Within ML-DFT (PBEsol), intermetallic YAu3Al [P2_1/m] is found to have a ρ(300 K) of 28 μΩ·cm.
Within ML-DFT (r2SCAN), Zr9Mo4C4N5 [Pm] is found to have a ρ(300 K) of 42 μΩ·cm.
Within ML-DFT (r2SCAN), the zirconium scandium tantalum germanide Zr15Sc4Ta6Ge15 [C2/m] is found to have a ρ(300 K) of 78 μΩ·cm.
Within ML-DFT (r2SCAN), TbCdAu [P63mc] is found to have a ρ(300 K) of 35 μΩ·cm.
the vanadium selenide V3Se4 [P6_3/m] was studied in ML-DFT (r2SCAN), where its ρ(300 K) equals 230 μΩ·cm.
Within ML-DFT (r2SCAN), ScPdIn [P-62m] is found to have a ρ(300 K) of 60 μΩ·cm.
Within ML-DFT (r2SCAN), La3Ge7 [Cmmm] is found to have a ρ(300 K) of 97 μΩ·cm.
intermetallic BaMgGa [P4/nmm] was studied in ML-DFT (r2SCAN), where its ρ(300 K) equals 70 μΩ·cm.
the strontium palladium phosphide Sr2Pd3P3 [Immm] was studied in ML-DFT (r2SCAN), where its ρ(300 K) equals 46 μΩ·cm.
intermetallic SrNi4In2 [I4/mcm] was studied in ML-PBEsol with spin–orbit coupling, where its ρ(300 K) equals 26 μΩ·cm.
Within ML-DFT (PBEsol), the manganese ruthenium antimonide MnRuSb [F-43m] is found to have a ρ(300 K) of 42 μΩ·cm.
the scandium cobalt nitride Sc5Co3N5 [P-6m2] was studied in ML-DFT (r2SCAN), where its ρ(300 K) equals 44 μΩ·cm.
Within ML-DFT (r2SCAN), intermetallic MgZnAgSn [C2/m] is found to have a ρ(300 K) of 12 μΩ·cm.
Sc3Sb2Se [P-3m1] was studied in ML-PBEsol with spin–orbit coupling, where its ρ(300 K) equals 25 μΩ·cm.
intermetallic ThAu2Al2 [P4/nmm] was studied in ML-DFT (r2SCAN), where its ρ(300 K) equals 21 μΩ·cm.
Within ML-PBEsol with spin–orbit coupling, the scandium bismuth telluride Sc5Bi4Te [I4/m] is found to have a ρ(300 K) of 25 μΩ·cm.